Surrogate-model predictions

surrogate r2SCAN+rVV10 predicts that a BaNbO3(111) [Pm-3m]/LuPd(111) [Pm-3m] stack has a work of separation of 2.91 J/m².

surrogate r2SCAN+rVV10 predicts that Fm-3m Pd(111) on Fm-3m La(100) has a work of separation of 4.23 J/m².

surrogate r2SCAN+rVV10 gives a Nb(111) [Im-3m]/PtSb(10-11) [P63/mmc] stack a work of separation of 4.23 J/m².

surrogate r2SCAN+rVV10 gives a GaN(0001)B [P63mc]/Li2Te(111) [Fm-3m] stack a work of separation of 1.4 J/m².

surrogate r2SCAN+rVV10 predicts that a ScPt(111) [Pm-3m]/RbTmO2(10-11) [R-3m] stack (remark: this method failed a lab check: work of separation) has a work of separation of 1.43 J/m².

surrogate r2SCAN+rVV10 gives an YPt3(111) [Pm-3m]/SiO2(101) [P41212] stack (remark: this method failed a lab check: work of separation) a work of separation of 2.49 J/m².

surrogate r2SCAN+rVV10 predicts that a TaP(101) [I41md]/Cu(100) [Fm-3m] stack has a work of separation of 3.19 J/m².

surrogate r2SCAN+rVV10 predicts that a CoCr2O4(110) [Fd-3m]/Sr3SiO(100) [Pnma] stack has a work of separation of 2.4 J/m².

surrogate r2SCAN+rVV10 predicts that a LuPd(100) [Pm-3m]/Ti(0001) [P63/mmc] stack has a work of separation of 3.66 J/m².

surrogate r2SCAN+rVV10 predicts that a Rh(111) [Fm-3m]/LaRh2(110) [Fd-3m] stack has a work of separation of 3.83 J/m².

surrogate r2SCAN+rVV10 predicts that Pm-3m SrHg(110) on Fm-3m Co(110) has a work of separation of 2.17 J/m².

surrogate r2SCAN+rVV10 gives Ag(111) on AlN(11−20) (wurtzite structure) (remark: this method failed its lab check) a work of separation of 1.15 J/m².

surrogate r2SCAN+rVV10 gives Pm-3m TbMg(100) on I4/mcm Fe2B(101) a work of separation of 3.09 J/m².

surrogate r2SCAN+rVV10 gives Fm-3m Al(110) on Fm-3m TiN(100) a work of separation of 1.18 J/m².

surrogate r2SCAN+rVV10 predicts that La(111) on MgSiN2(100) (β-NaFeO2 structure) (remark: this method failed its lab check) has a work of separation of 2.25 J/m².

surrogate r2SCAN+rVV10 gives a PdCoO2(01-15) [R-3m]/ScAl3(100) [Pm-3m] stack a work of separation of 3.93 J/m².

surrogate r2SCAN+rVV10 gives a PtSb(10-11) [P63/mmc]/ZrN(100) [Fm-3m] stack a work of separation of 2.23 J/m².

surrogate r2SCAN+rVV10 gives C2/c Ta6S(001) on P-62m Pd2Si(11-21) a work of separation of 4 J/m².

surrogate r2SCAN+rVV10 predicts that Cmcm SrSn(010) on P63/mmc Ti2InN(0001) has a work of separation of 1.76 J/m².

surrogate r2SCAN+rVV10 predicts that P63/mmc WB2(0001) on R-3c Ga2O3(0001) (remark: this method failed a lab check: work of separation) has a work of separation of 2.93 J/m².

surrogate r2SCAN+rVV10 predicts that Mg(0001) on Sr-ended SrZrO3(101) (orthorhombic perovskite structure) (remark: this method failed a lab check: a work of adhesion's change between two substrates) has a work of separation of 0.72 J/m².

surrogate r2SCAN+rVV10 gives Pm-3m MgAg(111) on Fm-3m Cu(111) a work of separation of 2.37 J/m².

surrogate r2SCAN+rVV10 predicts that a film of Zn(0001) on Ti2N(111) (remark: this method has passed no lab check, and failed one on pairs that react) has a work of separation of 2.02 J/m².

surrogate r2SCAN+rVV10 predicts that a Co2MnAl(111) [Fm-3m]/La2O3(0001) [P-3m1] stack (remark: this method failed a lab check: work of separation) has a work of separation of 2.45 J/m².